# Output of a DFT surrogate for known or invented materials (not calculations)

ML-r2SCAN+rVV10 predicts that CsCdInBr₆ (P312) has a density of states effective mass for electrons of 0.58 m0.

ML-DFT (r2SCAN) gives Ba₉Gd₄Sc₄O₂₁ (R3̄m) a density of states effective mass for electrons of 1.70 m0.

ML-r2SCAN+U gives CsSc(TeO₄)₂ (R3̄) a density of states effective mass for electrons of 0.68 m0.

ML-r2SCAN+U predicts that KPbCeBr₆ (P3̄1c) has a density of states effective mass for electrons of 29 m0.

ML-r2SCAN+rVV10 gives C₁₈H₂₀N₆O₁₀ (C2) a density of states effective mass for electrons of 8.0 m0.

ML-DFT (r2SCAN) gives V3Zn7Mo2As3O27 (P21/c) a density of states effective mass for electrons of 7.0 m0.

ML-DFT (r2SCAN) gives HfScCoWO₈ (P4₂nm) a density of states effective mass for electrons of 5.8 m0.

ML-r2SCAN+U predicts that RbLi₄Mo₂F₁₂ (I4cm) has a density of states effective mass for electrons of 10.0 m0.

ML-r2SCAN+U+rVV10 gives CoMn3O8 (R-3m) a density of states effective mass for electrons of 2.67 m0.

ML-r2SCAN+rVV10 gives C₇H₁₁N₃O₂Sn (P1̄) a density of states effective mass for electrons of 6.4 m0.

ML-DFT (r2SCAN) gives BiTaTi₂O₈ (I4̄m2) a density of states effective mass for electrons of 2.7 m0.

ML-r2SCAN+rVV10 predicts that TlBO₃ (C2/c) has a density of states effective mass for electrons of 0.41 m0.

ML-r2SCAN+rVV10 predicts that C₃₀H₄₄P₂CuS₂ (P1̄) has a density of states effective mass for electrons of 8.3 m0.

ML-r2SCAN+rVV10 predicts that Ba2MgS3 (Pnma) has a density of states effective mass for electrons of 0.58 m0.

ML-r2SCAN+rVV10 predicts that Sr4AsS2Cl (I4/mmm) has a density of states effective mass for electrons of 0.74 m0.

ML-r2SCAN+rVV10 gives K₇RbU₄S₁₂O₄ (P1̄) a density of states effective mass for electrons of 16.3 m0.

ML-r2SCAN+rVV10 gives RbCdSbBr₆ (P312) a density of states effective mass for electrons of 1.79 m0.

ML-DFT (r2SCAN) gives Ag3Cu2PdF9 (P4/mmm) a density of states effective mass for electrons of 7.2 m0.

ML-DFT (r2SCAN) predicts that NaBiCu₂F₈ (I422) has a density of states effective mass for electrons of 19.8 m0.

ML-DFT (r2SCAN) gives BaCa₆BeO₁₆ (Cmcm) a density of states effective mass for electrons of 3.5 m0.

ML-DFT (r2SCAN) predicts that zinc hexafluorogermanate (ZnGeF₆) (P3̄1c) has a density of states effective mass for electrons of 0.52 m0.

ML-r2SCAN+U predicts that KPbCeI₆ (P3̄1c) has a density of states effective mass for electrons of 28 m0.

ML-DFT (r2SCAN) predicts that Ce3P2N2 (C2/m) has a density of states effective mass for electrons of 12.8 m0.

ML-r2SCAN+U predicts that NaNi(SO₄)F (C2/c) has a density of states effective mass for electrons of 22.8 m0.